According to ML-r²SCAN with HSE06 band edges, silicon(100) contacted by Er5Si3, with segregated W (remark: this method failed a lab check; 4f levels left out) has an n-SBH of 0.24 eV.
According to ML-r²SCAN+rVV10 on a learned potential's paths, interstitial Cu (Cu_i) diffusion in orthorhombic MgDyCuTe3 [Cmcm] (ion charge: 1, path: the easiest) has a barrier height for migration of 0.50 eV.
At the ML-r²SCAN with HSE06's shift level, a-Si0.63W0.31B0.06O1.024N0.838 (remark: a learned potential made the glass; this method failed a lab check) shows a predicted optical band gap (Tauc) of 3.48 eV.
According to ML-r²SCAN+rVV10 with HSE06 band edges, potassium fluoride (100) grown on copper tantalum telluride (100) has a ΔEv (KF relative to Cu3TaTe4) of -3.78 eV.